Estimates from a network trained on simulations for possibly hypothetical materials (not first-principles results).

AgMg2GaSe2S2 in Cm was studied in ML-r²SCAN and r²SCAN+rVV10, where its ε_ion equals 3.09.
Mg3 Si2 Y3 in Cmcm was studied in ML-r²SCAN, where its imaginary part of the dielectric function at 633 nm equals 17.1.
Ba4 Ca2 I3 K3 O18 in Pm was studied in ML-r²SCAN, where its mass per unit volume equals 5.05 g/cc.
Ba1 Cs1 O4 Pa1 in I4mm was studied in ML-r²SCAN, where its maximum piezoelectric energy-harvesting figure of merit (FOM) equals 1.72 GPa.
Ca1 Hg9 Rh2 in P6/mmm was studied in ML-r²SCAN, where its cohesive energy Ec equals 1.72 eV per atom.
Mg3 Pd4 in R-3 was studied in ML-r²SCAN (remark: probably metallic, and in good metals electrons carry most of the heat), where its minimum phonon thermal conductivity equals 0.790 W/m-K.
Within ML-r²SCAN+rVV10, against HSE06's band edges, interstitial H in Cu2MgSnTe4 in I-42m is found to have a deepest defect transition level, from the nearer of the VBM and CBM of 0.314 eV.
NaMgIrH6 in R-3m was studied in ML-r²SCAN, where its DOS effective mass m*_DOS (holes) equals 13.6 m₀.
Au2 C1 N4 Ta2 V6 in P-4m2 was studied in ML-r²SCAN, where its E_coh with spin-orbit coupling equals 6.05 eV per atom.
Within ML-r²SCAN, Ag4 As1 Au16 P1 in P3m1 is found to have a solar energy absorption of an opaque layer of 29.4 %.
Within ML-r²SCAN+rVV10, In1 O1 Sb1 in Cm is found to have an elastic stiffness C13 of 24 GPa.
Within ML-r²SCAN+rVV10, bcc W(100)/antiperovskite Na3OCl(100) is found to have an interface dipole of 2.74 eV.
Within ML-r²SCAN, Ag10 Al1 Cd8 S13 Si4 in Pm is found to have a cohesive energy Ec of 3.16 eV per atom.
Within ML-r²SCAN, Au1 Ru2 Sc3 in P4/mmm is found to have a longitudinal wave velocity of 4.98 km/s.
F on Se's site in LiAsSe2 in Cc (in the growth that favours it most) was studied in ML-r²SCAN with HSE06 band edges (remark: further charges may be stable), where its formation energy (charge -1, Fermi level at VBM) equals 2.41 eV.
Ca1 Cu2 O4 in Pbcn was studied in ML-r²SCAN+U, where its maximum local moment m_max equals 0.74 μB.
YSCl in Pmmn was studied in ML-r²SCAN+rVV10 shifted to the HSE06 gap, where its threshold energy for direct absorption of 1 per micrometer equals 4.32 eV.
Within ML-r²SCAN, Ga5 Pd4 V7 in P4mm is found to have an abs((N_↑ − N_↓)/(N_↑ + N_↓)) at EF of 0.4 %.
Within ML-r²SCAN with HSE06 band edges, a Se_i center in ordered BeS0.6Se0.4 in I-4m2 (in the growth that favours it most) (remark: further charges may be stable) is found to have a formation energy (charge +2, Fermi level at VBM) of 3.09 eV.
Cr1 Ge1 O2 in R-3m was studied in ML-r²SCAN, where its imaginary part of the interband dielectric function at 5 eV equals 3.80.
Cs1 Ga1 Se2 in I-42d was studied in ML-r²SCAN, where its predicted direct band gap equals 2.68 eV.
TaIr deposited on c-BN(001) was studied in ML-r²SCAN with HSE06 band edges (remark: this method failed a lab check), where its p-type barrier height equals 2.54 eV.
Within ML-r²SCAN, SrNiZnIn2 in P4/nmm is found to have a largest principal plasma frequency of 5.37 eV.
Within ML-r²SCAN+U+rVV10 and HSE06, Na3 Se4 V1 in P-43m is found to have a wavenumber of the most intense infrared band of 309 cm^-1.